Neural-network predictions for materials that may not exist:

PtCoO₂ (0001) [R3̄m] deposited on AgCoO₂ (0001) [P6₃/mmc]
functional: ML-r2SCAN+rVV10 with HSE06 band edges
remark: this method failed a lab check
n-type Schottky barrier: 1.49 eV

Cs7Na16AgAs8O32 (I-42m)
functional: ML-r2SCAN+U
bulk modulus K: 45.6 GPa